Every entry in this file is a machine-learned estimate of what the listed functional would return, not a calculated or measured result. Some random noise has been added.

Density functional theory with ML-predicted HSE06 puts the pair binding energy (neutral charge states, negative if unbound) for vanadium substituting for Ge with Mg on the Ge sublattice as its nearest neighbour in Ge at 1.6 eV.
Note that the ML-predicted HSE06 overall cluster binding energy (all species neutral, positive when more stable than the fully separated parts) for a monovacancy with one Ga and three P substituted in its first shell in Ge is 4.7 eV.
For the pair dissociation energy (energy needed to split the neutral pair into isolated neutral defects) for a defect pair in SiGe with Ni at a site normally held by Ge next to the Al_Ge substitutional defect, the ML-predicted HSE06 value is about 0.48 eV.
The pairwise binding energy obtained with ML-predicted HSE06 for a single Hf interstitial and Y on the Si sublattice in adjacent positions in the Si lattice (remark: all defects neutral) is 2.5 eV.
The short answer is that the ML-predicted HSE06 capture energy (drop in energy on adding one neutral interstitial to the neutral cluster) for a single Na interstitial added to the vacancy-dopant cluster Sb2V in Ge is about 1.21 eV.
The ML-predicted HSE06 prediction for the total neutral-cluster binding energy of the Te2P2V complex in germanium is 7.9 eV.
Within ML-predicted HSE06, the complex binding energy (sum of the two neutral formation energies minus that of the neutral pair) for substitutional W immediately neighbouring Na at an interstitial site in Si comes to 1.1 eV.
The table lists the ML-predicted HSE06 pair binding strength (energy by which the neutral pair lies below its separate neutral constituents) for O at an interstitial site in the first coordination shell of an extra F atom between lattice sites in Ge as 0.92 eV.
Density functional theory with ML-predicted HSE06 puts the neutral-interstitial binding energy for the complex formed when a single Na interstitial joins a vacancy with two Bi on neighbouring lattice sites in germanium at 0.7 eV.
The ML-predicted HSE06 value of the pair binding energy (neutral charge states, negative if unbound) for a substitutional Zn atom adjacent to Sc at a site normally held by Si in Si (Fd-3m) is 1.3 eV.
Q: What is the ML-predicted HSE06 pair binding energy for an extra Pd atom between lattice sites adjacent to the Zr-on-Ge substitution in SiGe, ordered as zinc blende (the real alloy is random) (remark: all defects neutral)? A: 1.7 eV.
